Compound & Space group & System & Functional & Formation energy [eV] \\
\hline
O₅Sb₂Si & P2₁/c, #14 & neutral missing O atom (v_O), O-rich limit & ML-DFT-r2SCAN & 3.8 \\
Ca₂GaN₁₃Si₈ & Pmma, #51 & neutral missing N atom (v_N), N-rich limit & ML-DFT-r2SCAN & 4.2 \\
Ca₂CdO₆Te & P2₁/c, #14 & neutral missing Cd atom (v_Cd), Cd-rich limit & ML-DFT-r2SCAN & 5.8 \\
Au₂NTa₂ & P3̄m1, #164 & neutral missing N atom (v_N), N-rich limit & ML-DFT-r2SCAN & 3.1 \\
AlMn₂Te₄ & Pnma, #62 & neutral missing Te atom (v_Te), Te-rich limit & ML-DFT-r2SCAN & 1.7 \\
N₃Y₂Zr₂ & C2/m, #12 & neutral missing N atom (v_N), N-rich limit & ML-DFT-r2SCAN & 4.5 \\
Er₂FeIr₃ & P6₃/mmc, #194 & neutral missing Fe atom (v_Fe), Fe-rich limit & ML-DFT-r2SCAN & 2.0 \\
AgAlEr & P6₃/mmc, #194 & neutral missing Er atom (v_Er), Er-rich limit & ML-DFT-r2SCAN & 2.6 \\
Li₄S₄Si & Cmcm, #63 & neutral missing Si atom (v_Si), Si-rich limit & ML-DFT-r2SCAN & 4.7 \\
Al₈Fe₇P₁₆Pd₇Se₈ & C2/m, #12 & neutral missing Al atom (v_Al), Al-rich limit & ML-DFT-r2SCAN & 2.6 \\
Se8O & Pca21 & neutral Se vacancy, Se-rich & ML-r2SCAN+rVV10 & 0.4 \\
ordered Mg₀.₅Zn₀.₅Ru₂O₄ & P4₂/mbc, #135 & neutral missing Ru atom (v_Ru), Ru-rich limit & ML-DFT-r2SCAN & 1.0 \\
Gd2Hf2GaN5 & P-3m1 & neutral N vacancy, N-rich & ML-DFT-r2SCAN & 3.2 \\
Ga₉Nd₃Pt₂ & Immm, #71 & neutral missing Pt atom (v_Pt), Pt-rich limit & ML-DFT-r2SCAN & 2.3 \\
KNbSe₂ & Cm, #8 & neutral missing Nb atom (v_Nb), Nb-rich limit & ML-DFT-r2SCAN & 2.7 \\
AgAs₂Sc & Pbcm, #57 & neutral missing Ag atom (v_Ag), Ag-rich limit & ML-DFT-r2SCAN & 0.4 \\